Estimates from a network trained on simulations for possibly hypothetical materials:

crystal & method & free energy of grain boundary segregation [eV] \\
\hline
Tl in Al at 550 K & ML-r2SCAN & -0.76 \\
Sn in the Cu matrix (T = 400 K) & ML-r2SCAN & -0.63 \\
Cd in the Cu matrix (T = 900 K) & ML-r2SCAN & -0.49 \\
B in Ir at 450 K & ML-r2SCAN & -1.70 \\
Te in the Pd matrix (T = 500 K) & ML-r2SCAN & -0.55 \\
Ti in the Cu matrix (T = 700 K) & ML-r2SCAN & -0.43 \\
O impurity in HCP Co at T = 800 K & ML-r2SCAN & -0.86 \\
Cl in the Al matrix (T = 700 K) & ML-r2SCAN & -1.40 \\